Machine-learning estimates, not calculations

{"formula": "m-zirconia", "case": "chromium–tungsten defect pair (Cr_i–W_Zr)", "xc": "ML-HSE06", "remark": "shallow levels aren't counted", "(+4/+5) charge transition level above the VBM [eV]": 1.4}
{"formula": "hexagonal germanium dioxide", "case": "fluorine–carbon defect pair (F_i–C_Ge)", "xc": "ML-predicted HSE06", "complex binding energy (positive if bound) for (C_Ge–F_i)′ from C_Ge^{×} + F_i′ [eV]": 0.23}
{"formula": "zinc-blende GaSb", "sg": "F-43m", "case": "P on Ga's site next to interstitial Fe", "xc": "surrogate HSE06", "complex binding energy (positive if bound) for neutral pair from neutral constituents [eV]": 0.38}
{"formula": "alpha-quartz silica", "sg": "P3221", "case": "gallium–copper defect pair (Ga_Si–Cu_Si)", "xc": "surrogate HSE06", "remark": "shallow levels aren't counted", "(-1/0) charge transition level above the VBM [eV]": 1.59}
{"formula": "anatase TiO2", "sg": "I41/amd", "case": "C on O's site next to W on Ti's site", "xc": "ML-HSE06", "complex binding energy (positive if bound) for (C_O–W_Ti)^{••••••••} from C_O^{••••••} + W_Ti^{••} [eV]": -1.07}
{"formula": "3C-silicon carbide", "case": "Fe_i migration, charge state +3", "xc": "estimated r2SCAN", "migration barrier [eV]": 2.85}
{"formula": "wurtzite ZnO", "sg": "P63mc", "case": "Ge on Zn's site next to S on O's site", "xc": "surrogate HSE06", "remark": "shallow levels aren't counted", "(+1/+2) charge transition level above the VBM [eV]": 2.24}
{"formula": "monoclinic HfO2", "sg": "P21/c", "case": "F on O's site next to Si on O's site", "xc": "ML-predicted HSE06", "remark": "shallow levels aren't counted", "(+5/+7) charge transition level below the CBM [eV]": 3.9}
{"formula": "zinc-blende GaAs", "sg": "F-43m", "case": "Ga on As's site next to interstitial Fe", "xc": "ML-estimated HSE06", "complex binding energy (positive if bound) for (Ga_As–Fe_i)′ from Ga_As′′ + Fe_i^{•} [eV]": 1.07}
{"formula": "sapphire (alumina)", "case": "iron–calcium defect pair (Fe_Al–Ca_Al)", "xc": "ML-predicted HSE06", "complex binding energy (positive if bound) for (Ca_Al–Fe_Al)′′ from Ca_Al′ + Fe_Al′ [eV]": -0.31}
{"formula": "germanium", "case": "gallium–gold defect pair (Ga_Ge–Au_Ge)", "xc": "ML-estimated HSE06", "complex binding energy (positive if bound) for (Au_Ge–Ga_Ge)^{•} from Au_Ge^{×} + Ga_Ge′ + 2 h⁺ [eV]": 0.51}
{"formula": "CuAu-I ordered InGaAs2", "sg": "P-4m2", "case": "chromium–antimony defect pair (Cr_i–Sb_In), an ordered alloy", "xc": "surrogate HSE06", "complex binding energy (positive if bound) for (Sb_In–Cr_i)^{•••} from Sb_In^{••} + Cr_i^{•} [eV]": -0.59}